* Ag (100)/ML GeS: ML-r2SCAN+rVV10 unrelaxed interfacial cleavage energy 0.8 J m-2
* β-Al0.25In0.5Ga1.25O3/β-In0.5Al1.5O3 heterostructure, pseudomorphic on β-AlGaO3(010): an ML model of a dielectric-dependent hybrid + SOC (remark: this method failed a lab check) valence band offset (first layer relative to the second layer) 0.4 eV
* MgSb2S4 (C2/m): ML-r2SCAN+rVV10 (remark: without LO-TO splitting) ω_max(Γ) 355 cm-1
* triclinic Hg3Tl2Na3Cl13 (P-1): ML-r2SCAN+rVV10 estimated E_gap 2.2 eV
* amorphous lanthanum niobium boron titanium oxynitride (La0.37Nb0.31B0.26Ti0.06O1.653N0.124): ML-r2SCAN+rVV10 (remark: a learned potential made the glass) elastic modulus 76 GPa
* rhombohedral InZnPTe (R3m), (11-20) surface plane, from the bulk band edges: ML-HSE06 E_vac − E_VBM 5.5 eV
* monoclinic HfCs2F6 (C2/c): ML-r2SCAN0 static dielectric constant ε_0 7
* monoclinic C4H6GeO6 (P21/c): ML-r2SCAN+U+rVV10 (remark: without LO-TO splitting) ω_max(Γ) 3289 cm-1